Surrogate-model predictions for possibly hypothetical materials:

We ran ML-HSE06 + spin-orbit coupling on the Si0.09375Ge0.90625/Al0.9375Ga0.0625As heterojunction on GaAs(001) (remark: this method failed a lab check) and found that its VBO (Si0.09375Ge0.90625 relative to Al0.9375Ga0.0625As) is 1.13 eV.
We ran ML-HSE06 + spin-orbit coupling on the Al0.25Ga0.75N/Cd0.1875Zn0.8125O heterojunction on ZnO(10−10) (remark: this method failed a lab check) and found that its VBO (Al0.25Ga0.75N relative to Cd0.1875Zn0.8125O) is -0.20 eV.
When the Si0.625Ge0.375/Ge0.96875Sn0.03125 heterojunction on Si0.5Ge0.5(001) is calculated with ML-HSE06 + spin-orbit coupling (remark: this method failed a lab check), the VBO (Si0.625Ge0.375 relative to Ge0.96875Sn0.03125) is -0.68 eV.
We ran ML-HSE06 + spin-orbit coupling on the AlAs/Al0.125Ga0.875As heterojunction on GaAs0.4375P0.5625(001) (remark: this method failed a lab check) and found that its VBO (AlAs relative to Al0.125Ga0.875As) is -0.52 eV.
When In0.125Al0.875As0.5Sb0.5/Cd0.8125Mg0.1875S0.4375Se0.5625 on InP(001) is calculated with ML-HSE06 + spin-orbit coupling (remark: this method failed a lab check), the VBO (In0.125Al0.875As0.5Sb0.5 relative to Cd0.8125Mg0.1875S0.4375Se0.5625) is 1.35 eV.
When the GaAs/Al0.5625Ga0.4375As0.875Sb0.125 heterojunction on Ge(110) is calculated with ML-HSE06 + spin-orbit coupling (remark: this method failed a lab check), the VBO (GaAs relative to Al0.5625Ga0.4375As0.875Sb0.125) is 0.06 eV.
We ran ML-HSE06 + spin-orbit coupling on the In0.375Al0.1875Ga0.4375Sb/Al0.9375Ga0.0625As0.1875Sb0.8125 heterojunction on GaAs0.625Sb0.375(001) (remark: this method failed a lab check) and found that its VBO (In0.375Al0.1875Ga0.4375Sb relative to Al0.9375Ga0.0625As0.1875Sb0.8125) is 0.64 eV.
When the CdS0.125Se0.875/Hg0.3125Mg0.6875Se heterojunction on ZnTe(001) is calculated with ML-HSE06 + spin-orbit coupling (remark: this method failed a lab check), the VBO (CdS0.125Se0.875 relative to Hg0.3125Mg0.6875Se) is 0.16 eV.
When the InP/Al0.625Ga0.375As heterojunction on GaAs(001) is calculated with ML-HSE06 + spin-orbit coupling (remark: this method failed a lab check), the VBO (InP relative to Al0.625Ga0.375As) is 0.04 eV.
When the In0.75Al0.25As/In0.4375Al0.375Ga0.1875As0.75Sb0.25 heterojunction on GaAs0.375Sb0.625(001) is calculated with ML-HSE06 + spin-orbit coupling (remark: this method failed a lab check), the VBO (In0.75Al0.25As relative to In0.4375Al0.375Ga0.1875As0.75Sb0.25) is -0.19 eV.
When the Ge/GaAs0.5625P0.4375 heterojunction on AlAs(001) is calculated with ML-HSE06 + spin-orbit coupling (remark: this method failed a lab check), the VBO (Ge relative to GaAs0.5625P0.4375) is 0.68 eV.
We ran ML-HSE06 + spin-orbit coupling on Al0.1875Ga0.8125N/Mg0.1875Zn0.8125O on GaN(0001) (remark: this method failed a lab check) and found that its VBO (Al0.1875Ga0.8125N relative to Mg0.1875Zn0.8125O) is -0.07 eV.
We ran ML-HSE06 + spin-orbit coupling on the In0.5Al0.5As/In0.625Al0.375As0.8125Sb0.1875 heterojunction on InAs(110) (remark: this method failed a lab check) and found that its VBO (In0.5Al0.5As relative to In0.625Al0.375As0.8125Sb0.1875) is -0.18 eV.
When the GaSb/In0.25Al0.75As0.1875Sb0.8125 heterojunction on InAs(001) is calculated with ML-HSE06 + spin-orbit coupling (remark: this method failed a lab check), the VBO (GaSb relative to In0.25Al0.75As0.1875Sb0.8125) is 0.38 eV.
When the AlAs0.625P0.375/GaAs0.3125Sb0.6875 heterojunction on GaAs(110) is calculated with ML-HSE06 + spin-orbit coupling (remark: this method failed a lab check), the VBO (AlAs0.625P0.375 relative to GaAs0.3125Sb0.6875) is -1.62 eV.
We ran ML-HSE06 + spin-orbit coupling on the Hg0.3125Cd0.6875S/GaSb heterojunction on ZnTe(001) (remark: this method failed a lab check) and found that its VBO (Hg0.3125Cd0.6875S relative to GaSb) is -1.47 eV.
When the InAs0.25P0.75/In0.8125Ga0.1875As0.75P0.25 heterojunction on GaSb(001) is calculated with ML-HSE06 + spin-orbit coupling (remark: this method failed a lab check), the VBO (InAs0.25P0.75 relative to In0.8125Ga0.1875As0.75P0.25) is -0.18 eV.
When the Al0.8125Ga0.1875As0.125Sb0.875/In0.5Al0.5As heterojunction on InAs(001) is calculated with ML-HSE06 + spin-orbit coupling (remark: this method failed a lab check), the VBO (Al0.8125Ga0.1875As0.125Sb0.875 relative to In0.5Al0.5As) is 0.35 eV.
We ran ML-HSE06 + spin-orbit coupling on In0.0625Al0.0625Ga0.875P/In0.0625Ga0.9375P on GaAs(110) (remark: this method failed a lab check) and found that its VBO (In0.0625Al0.0625Ga0.875P relative to In0.0625Ga0.9375P) is -0.04 eV.
We ran ML-HSE06 + spin-orbit coupling on the Al0.8125Ga0.1875N/In0.0625Al0.3125Ga0.625N heterojunction on Al0.625Ga0.375N(0001) (remark: this method failed a lab check) and found that its VBO (Al0.8125Ga0.1875N relative to In0.0625Al0.3125Ga0.625N) is -0.52 eV.
We ran ML-HSE06 + spin-orbit coupling on the In0.1875Al0.0625Ga0.75As/In0.1875Ga0.8125As heterojunction on GaAs(001) (remark: this method failed a lab check) and found that its VBO (In0.1875Al0.0625Ga0.75As relative to In0.1875Ga0.8125As) is -0.04 eV.
When ZnS0.625Te0.375/AlAs0.6875P0.3125 on GaAs(110) is calculated with ML-HSE06 + spin-orbit coupling (remark: this method failed a lab check), the VBO (ZnS0.625Te0.375 relative to AlAs0.6875P0.3125) is 0.02 eV.
We ran ML-HSE06 + spin-orbit coupling on In0.3125Ga0.6875As0.3125Sb0.6875/In0.1875Ga0.8125As0.5625Sb0.4375 on GaSb(001) (remark: this method failed a lab check) and found that its VBO (In0.3125Ga0.6875As0.3125Sb0.6875 relative to In0.1875Ga0.8125As0.5625Sb0.4375) is 0.04 eV.
When the In0.9375Al0.0625As0.375P0.625/AlAs0.125Sb0.875 heterojunction on InP(001) is calculated with ML-HSE06 + spin-orbit coupling (remark: this method failed a lab check), the VBO (In0.9375Al0.0625As0.375P0.625 relative to AlAs0.125Sb0.875) is -0.63 eV.
We ran ML-HSE06 + spin-orbit coupling on the In0.25Al0.75As0.875Sb0.125/InAs0.5625Sb0.4375 heterojunction on GaSb(001) (remark: this method failed a lab check) and found that its VBO (In0.25Al0.75As0.875Sb0.125 relative to InAs0.5625Sb0.4375) is -0.47 eV.
We ran ML-HSE06 + spin-orbit coupling on the InAs0.875Sb0.125/AlSb heterojunction on InP(001) (remark: this method failed a lab check) and found that its VBO (InAs0.875Sb0.125 relative to AlSb) is -0.12 eV.
We ran ML-HSE06 + spin-orbit coupling on the In0.6875Al0.3125As0.875Sb0.125/Ge heterojunction on AlP(001) (remark: this method failed a lab check) and found that its VBO (In0.6875Al0.3125As0.875Sb0.125 relative to Ge) is -0.31 eV.
When the In0.3125Ga0.6875As/Si0.90625Sn0.09375 heterojunction on GaAs(001) is calculated with ML-HSE06 + spin-orbit coupling (remark: this method failed a lab check), the VBO (In0.3125Ga0.6875As relative to Si0.90625Sn0.09375) is 0.08 eV.
We ran ML-HSE06 + spin-orbit coupling on Al0.375Ga0.625As/Si0.6875Ge0.3125 on Si(001) (remark: this method failed a lab check) and found that its VBO (Al0.375Ga0.625As relative to Si0.6875Ge0.3125) is -0.04 eV.
When In0.875Ga0.125As0.4375P0.5625/Zn0.875Mg0.125S0.1875Se0.8125 on InP(110) is calculated with ML-HSE06 + spin-orbit coupling (remark: this method failed a lab check), the VBO (In0.875Ga0.125As0.4375P0.5625 relative to Zn0.875Mg0.125S0.1875Se0.8125) is 0.76 eV.
When the In0.875Al0.125As/In0.6875Al0.3125As0.625P0.375 heterojunction on In0.5625Ga0.4375As(001) is calculated with ML-HSE06 + spin-orbit coupling (remark: this method failed a lab check), the VBO (In0.875Al0.125As relative to In0.6875Al0.3125As0.625P0.375) is 0.32 eV.
We ran ML-HSE06 + spin-orbit coupling on the InN0.5Sb0.5/In0.0625Al0.875Ga0.0625As heterojunction on InP(001) (remark: this method failed a lab check) and found that its VBO (InN0.5Sb0.5 relative to In0.0625Al0.875Ga0.0625As) is 1.02 eV.